Surrogate-model predictions

According to estimated r²SCAN+rVV10, Ba2BiSbO6(11-20) with a LaBO3(101) overlayer has a work of separation of 0.8 J/m^2.
According to estimated r²SCAN+rVV10, AlAs(110) with a PbI2(0001) overlayer has a work of separation of 0.2 J/m^2.
According to estimated r²SCAN+rVV10, Ca4Bi2O(001) with a CoGe(100) overlayer (remark: this method failed a lab check: work of separation) has a work of separation of 1.2 J/m^2.
According to estimated r²SCAN+rVV10, Ru2B3(10-12) with a Ti2O3(11-20) overlayer has a work of separation of 2.5 J/m^2.
At the estimated r²SCAN+rVV10 level, Pnma Sn2S3(001) on C2/c SrAl4O7(100) shows a work of separation of 0.5 J/m^2.
According to estimated r²SCAN+rVV10, Sb2Te(0001) with a MoSi2(101) overlayer has a work of separation of 1.2 J/m^2.
According to estimated r²SCAN+rVV10, K2S3(110) with a FeAl6(001) overlayer (remark: this method failed a lab check: work of separation) has a work of separation of 1.3 J/m^2.
At the estimated r²SCAN+rVV10 level, Ge(100) with an YB2(11-20) overlayer (remark: this method failed a lab check: work of separation) shows a work of separation of 2.3 J/m^2.